Surrogate-model predictions

Q: What does ML-estimated r2SCAN+rVV10 give for Nb(110) on LiGaO2(100) (β-NaFeO2 structure) (remark: this method failed a lab check: a work of adhesion's change between two substrates)?
A: The work of separation is 2.4 J/m².

Task: estimate the ML-estimated r2SCAN+rVV10 result for Cmcm SnSe(010) on P3121 Te(10-10).
Answer: work of separation 0.4 J/m²

Task: estimate the ML-estimated r2SCAN+rVV10 result for the Cr5B3(001)/cubic ZnS(100) interface (remark: this method failed a lab check: work of separation).
Answer: work of separation 3.3 J/m²

Q: What does ML-estimated r2SCAN+rVV10 give for P4/nmm CaHCl(001) on P4/nmm CaHBr(001)?
A: The work of separation is 0.4 J/m².

Q: What does ML-estimated r2SCAN+rVV10 give for the TiW(110) [bcc (110)]/Sc3InN(110) interface?
A: The work of separation is 2.6 J/m².

Task: estimate the ML-estimated r2SCAN+rVV10 result for the WSi2(110)/Ho2O2Se(0001) interface (remark: this method failed a lab check: work of separation).
Answer: work of separation 1.4 J/m²

Task: estimate the ML-estimated r2SCAN+rVV10 result for the Gd2BiO2(001)/In(001) interface.
Answer: work of separation 1.6 J/m²

Q: What does ML-estimated r2SCAN+rVV10 give for the NiSi(001)/ZnGa2S4(100) interface (remark: this method failed a lab check: work of separation)?
A: The work of separation is 1.2 J/m².

Task: estimate the ML-estimated r2SCAN+rVV10 result for Ir(001) on TaSi2(10−11) (C40 structure) (remark: this method has passed no lab check, and failed one on pairs that react).
Answer: work of separation 5.2 J/m²

Q: What does ML-estimated r2SCAN+rVV10 give for the Ni2Ge(100)/LuRh2(100) interface?
A: The work of separation is 3.4 J/m².

Q: What does ML-estimated r2SCAN+rVV10 give for Pm-3m VRh3(110) on P42/mnm MnF2(100) (remark: this method failed a lab check: work of separation)?
A: The work of separation is 1.5 J/m².

Task: estimate the ML-estimated r2SCAN+rVV10 result for Pa-3 CoS2(100) on Fd-3m Ge(110) (remark: this method failed a lab check: work of separation).
Answer: work of separation 1 J/m²